Predictions of a model fitted to DFT for materials that may not exist (not first-principles results):

formula & symmetry & theory & surface energy [J/m2] \\
\hline
Ga1 In1 Sc4 Zn2(0001) slab & R-3m & ML-r²SCAN & 1.42 \\